Estimates for ideal, clean interfaces

* tetragonal CuGaSe2 (103) covered by tetragonal TaO2 (100): surrogate r2SCAN+rVV10 (remark: this method failed a lab check: work of separation) work of separation per unit area 0.82 J/m²
* cubic ZnS (110) covered by rhombohedral AgScO2 (0001): surrogate r2SCAN+rVV10 work of separation per unit area 0.9 J/m²
* 1:2 ordered perovskite Ba3MgNb2O9 (11-20) covered by bcc Li (110): surrogate r2SCAN+rVV10 (remark: this method failed a lab check: work of separation) work of separation per unit area 1.36 J/m²
* hexagonal Ti (10-10) covered by hexagonal MgB2 (10-11): surrogate r2SCAN+rVV10 work of separation per unit area 3.94 J/m²
* rhombohedral Bi3Se4 (0001) covered by A15 Nb3Au (111): surrogate r2SCAN+rVV10 work of separation per unit area 3 J/m²
* Ca(001) on MgO(110) (rock salt structure): surrogate r2SCAN+rVV10 (remark: this method failed a lab check: a work of adhesion's change between two substrates) interface separation energy 1.68 J/m²
* trigonal SnS2 (0001) covered by hexagonal NdGa2 (0001): surrogate r2SCAN+rVV10 (remark: this method failed a lab check: work of separation) work of separation per unit area 2.8 J/m²
* fcc Au (110) covered by hcp Os (0001): surrogate r2SCAN+rVV10 work of separation per unit area 3.25 J/m²